Throughout this document, values are a machine-learned model's estimates of what the named functional would produce, not calculations or measurements. Some random noise has been added.

Checked the ML-predicted r2SCAN segregation energy (energy change on moving the dopant from inside the semiconductor to its most stable interface site) for a single N atom replacing Si at the interface between Yb and Si(111) (remark: an idealized interface) and got -1.4 eV.
Here the pair binding energy (neutral charge states, negative if unbound) for Ba on the Ge sublattice directly beside Cu at a site normally held by Si in SiGe is given by ML-predicted HSE06 as 1.66 eV.
[ML-predicted HSE06] The pair binding energy (neutral charge states, negative if unbound) for a single Li atom replacing Ge adjacent to one Sc atom in an interstitial position in SiGe, ordered as zinc blende (the real alloy is random) is 2.7 eV.
Density functional theory with ML-predicted r2SCAN puts the work of separation (relaxed, with the impurity staying on whichever surface gives the lower energy) for Ni(111) on Hf-ended orthorhombic perovskite-type SrHfO3(010) with F at an areal density of 6.0 nm^-2 trapped beneath the film (remark: not checked against measurements) at about 1.0 J/m2.
As for an interface between CrGe and Si(111) containing Co at an interstitial site (remark: an idealized interface), the interface segregation energy with ML-predicted r2SCAN comes out at -2.3 eV.
With exchange and correlation described by ML-predicted r2SCAN, the interfacial segregation energy for the Ru interstitial placed at the Al-on-Si(110) interface (remark: an idealized interface) is -3.34 eV.
The ML-predicted r2SCAN result for the best-site segregation energy of P on a host lattice site placed at the Cu-on-Si(001) interface (remark: an idealized interface) is about -1.1 eV.
The predicted relaxed work of separation (impurity left on the energetically preferred surface) for an overlayer of CuZn(110) on TaSi2(11-21) (C40 structure) with H at a coverage of 0.55 ML at the buried interface (remark: not checked against measurements), using ML-predicted r2SCAN, is 1.3 J/m2.
With the ML-predicted HSE06 functional, the sequential binding energy (energy with which the preformed neutral cluster holds one further neutral interstitial) for the defect in silicon made by adding one Mo atom in an interstitial position to the vacancy-dopant cluster As3V works out to 1.5 eV.
If you need the relaxed adhesion energy (work per area to split the interface, minimized over which surface keeps the impurity) for Pt3Sn(111) on S-ended Ti2SC(0001) (211 MAX structure) with 5.2e14 atoms/cm² of Cl where the two meet (remark: this method has passed no lab check, and failed one on pairs that react), ML-predicted r2SCAN+rVV10 gives about 0.33 J/m2.
With exchange and correlation described by ML-predicted r2SCAN, the segregation energy (energy change on moving the dopant from inside the semiconductor to its most stable interface site) for the amorphous Hf0.7Al0.3O1.59N0.18/SiGe(001) heterointerface hosting the As_Si substitutional defect (remark: an idealized interface; a learned potential made the glass) is -0.3 eV.
Going by ML-predicted r2SCAN, the interface segregation energy (lowest-energy interface site minus semiconductor bulk site) for a single Ta interstitial placed at the EuSi2-on-Si(001) interface (remark: an idealized interface) should be -2.4 eV.
